Surrogate-model predictions

Q: What does ML-HSE06 give for the complex formed by a beryllium atom occupying an indium lattice site and a nitrogen atom occupying an oxygen lattice site (Be_{In}–N_{O}) in bixbyite In2O3 (remark: shallow levels aren't counted)?
A: The transition level above valence band (+1/-1) is 2.4 eV.